## amorphous Se-Si (42 at.% Si, balance Se)
an ML model of a learned potential results
density: 3.08 g/cm^3

## amorphous Ta46Si30Ti16Y8 oxide
an ML model of a learned potential results
density: 4.97 g/cm^3

## amorphous germanium aluminum magnesium oxide (Ge0.45Al0.42Mg0.13O1.66)
an ML model of a learned potential results
density: 3.31 g/cm^3

## amorphous scandium magnesium silicon oxide (Sc0.48Mg0.28Si0.24O1.48)
an ML model of a learned potential results
density: 3.30 g/cm^3

## amorphous Si-Al-Sc-O (cation ratio Si:Al:Sc = 81:12:7)
an ML model of a learned potential results
density: 2.29 g/cm^3

## amorphous Te-S-Ga-Se-Si (21 at.% S, 8 at.% Ga, 7 at.% Se and 2 at.% Si, balance Te)
an ML model of a learned potential results
density: 4.98 g/cm^3

## amorphous Si17As9Se74
an ML model of a learned potential results
density: 3.58 g/cm^3

## amorphous Si42Ta42Y16 oxynitride with 29% N
an ML model of a learned potential results
density: 5.46 g/cm^3